Rough figures, taken from calculations and perturbed at random

* w-aluminum nitride, Sc–Hf defect pair (Sc(Al)–Hf(Al)): approximate HSE06 hybrid DFT binding energy (positive if they attract) (between neutral defects) 0.19 eV
* wurtzite GaN (space group P63mc), Cd on Ga's site next to P on N's site: approximate HSE06 hybrid DFT (remark: Cd_Ga–P_N can rearrange into a lower defect) binding energy (positive if they attract) (Cd_Ga(-1) + P_N(0) → Cd_Ga–P_N(-1)) -0.17 eV